Sc4RuIr2 (R-3m) / ML-DFT (r2SCAN) / ρ(300 K) 19.9 micro-ohm cm
Lu<sub>4</sub>Hf<sub>3</sub>Sc<sub>2</sub>O<sub>16</sub> (No. 69) / ML-r2SCAN+D4 (remark: without LO-TO splitting) / top zone-centre optical mode 806 1/cm
NaNiVO<sub>4</sub> (No. 74) / ML-hybrid DFT (HSE06) / ε<sub>inf</sub> 3.94
BaAl13GaPd8 (Cm) / ML-DFT (r2SCAN) / shear modulus 50 GPa
KLaMg<sub>2</sub>Sc<sub>4</sub>Te<sub>10</sub> (No. 14) / ML-DFT (r2SCAN) / shear modulus 19.1 GPa
CdS/CdS<sub>0.75</sub>Se<sub>0.25</sub> interface, pseudomorphic on GaAs(001) / ML-HSE06 with spin–orbit coupling (remark: this method failed a lab check) / valence-band edge of CdS above that of CdS<sub>0.75</sub>Se<sub>0.25</sub> -0.25 eV
monolayer GaTe on Cd(10-10) / ML-r2SCAN+rVV10 / work per unit area to rigidly separate the interface 0.32 J/m2
K<sub>2</sub>CuP (No. 63), vacant phosphorus site / ML-DD-RSH-CAM (remark: further charges may be stable) / (+/0) defect level above the top of the valence band 2.07 eV
amorphous Si64C36 at 2.342 g/cm³ / ML-DFT (r2SCAN) (remark: a learned potential made the glass) / static dielectric constant 15.4
Na(110) on Bi2O3(−101) (bismite structure) / ML-r2SCAN+rVV10 with HSE06 band edges / Schottky barrier to the conduction band 0.63 eV
K<sub>3</sub>Bi(10-11) [P6<sub>3</sub>/mmc] on PbZrO<sub>3</sub>(001) [Pbam] / ML-r2SCAN+rVV10 (remark: this method failed a lab check) / work of separation 1.00 J/m2
Sc<sub>3</sub>Zr<sub>2</sub>Si<sub>3</sub> (10-10) (No. 193) / ML-DFT (r2SCAN) / E<sub>vac</sub> − E<sub>F</sub> 3.48 eV